The numbers that follow are not calculations or measurements: all are machine-learned estimates of what the specified method would give. Some random noise has been added.

According to ML-r2SCAN, the segregation energy per dopant atom for phosphorus occupying one Si site in the interfacial region of TiAl/SiGe(110) (remark: an idealized interface) equals -1.2 eV.
Q: What is the ML-r2SCAN segregation energy per dopant atom for the palladium interstitial at the boundary between Ge(001) and a film of Ta (remark: an idealized interface)? A: about -2.7 eV.
If you need the segregation energy (final minus initial energy as the dopant leaves the semiconductor interior for the best interface site) for a single nickel interstitial at the boundary between Si(110) and a film of Rh₂Si (Co2Si type) (remark: an idealized interface), ML-r2SCAN gives about -2.2 eV.
As for the bismuth-on-Si substitution at the junction of ErAu and Si(111) (remark: an idealized interface), the segregation energy (negative when the best interface site is more stable than a site inside the semiconductor) with ML-r2SCAN comes out at -1.1 eV.
The table lists the ML-r2SCAN segregation energy (negative when the best interface site is more stable than a site inside the semiconductor) for sulfur on the Si sublattice at the junction of ZrNi₃ and Si(001) (remark: an idealized interface) as about -2.25 eV.
[ML-r2SCAN] The interface segregation energy for a single beryllium atom replacing Si at the junction of HfMo₂ and Si(001) (remark: an idealized interface) is -2.0 eV.
Based on ML-r2SCAN, the bulk-to-interface segregation energy for an interstitial niobium atom at the plane of contact between HfN (rock salt) and Si(111) (remark: an idealized interface) is estimated at -1.1 eV.
For reference, the ML-r2SCAN segregation energy (negative when the best interface site is more stable than a site inside the semiconductor) for an extra fluorine atom between lattice sites at the interface between Zr₅Ge₃ and SiGe(110) (remark: an idealized interface) is -0.9 eV.
This section concerns gallium at a site normally held by Si at the plane of contact between Tm and SiGe(001) (remark: an idealized interface), whose segregation energy (negative when the best interface site is more stable than a site inside the semiconductor) in ML-r2SCAN is -0.84 eV.
The value we adopt for the ML-r2SCAN dopant segregation energy of zinc on a host lattice site at the interface that Ge(111) forms with Yb (remark: an idealized interface) is about -0.9 eV.
The entry for boron at a site normally held by Ge where HfO₂ meets Ge(001) (remark: an idealized interface; a learned potential made the glass) records the ML-r2SCAN dopant segregation energy (positive if the dopant prefers the semiconductor interior to every interface site) as about -1.84 eV.
Checked the ML-r2SCAN interfacial segregation energy (energy at the preferred interface site, taking the semiconductor interior as zero) for interstitial chromium at the Na (bcc)/Ge(110) interface (remark: an idealized interface) and got -1.3 eV.
The predicted minimum segregation energy (interface minus semiconductor interior, at the most favourable site) for gold at an interstitial site at the interface that Si(111) forms with Pt₂Ge (Fe2P type) (remark: an idealized interface), using ML-r2SCAN, is -1.6 eV.
The ML-r2SCAN segregation energy (best interface site versus semiconductor bulk, negative values favour pile-up) for interstitial ruthenium placed at the Mo₃Ge (A15)-on-Si(001) interface (remark: an idealized interface) is -2.46 eV.
The ML-r2SCAN result for the segregation energy (energy change on moving the dopant from inside the semiconductor to its most stable interface site) of NiSi (MnP type) on Ge(111) with substitutional tin at the interface (remark: an idealized interface) is about -0.17 eV.
The ML-r2SCAN result for the segregation energy (minimum dopant energy over interface sites minus its energy within the semiconductor) of bismuth occupying one Si site at the plane of contact between La₂Ni₃ and Si(110) (remark: an idealized interface) is about -1.9 eV.
The ML-r2SCAN result for the segregation energy (final minus initial energy as the dopant leaves the semiconductor interior for the best interface site) of a single lithium interstitial at the interface of YGe (CrB type) on Si(110) (remark: an idealized interface) is about -0.46 eV.
